Estimates, from a fitted model

For each compound: ML-estimated energy of formation [eV/at.]; ML-estimated bulk modulus [GPa]; ML-estimated thermal conductivity κ [W/(cm K)]; ML-estimated volume per atom [Å³]; ML-estimated Debye temperature θ_D [K]
N5V4 -1.0 250 0.127 9.2 760
AgCa3ErGa6Se14 -1.2 45 0.0067 25 220
N6O 0.54 8 0.0232 13.6 200
F4OTb2 -4.3 110 0.0244 13.3 360
As2Br21Ca6P3 -1.4 17 0.0072 31 150
Cu2MgSe4Sn -0.62 56 0.0266 24 240
I7Na3Pb2 -1.0 14 0.00330 39 120
SmZr2 -0.05 64 0.104 26 210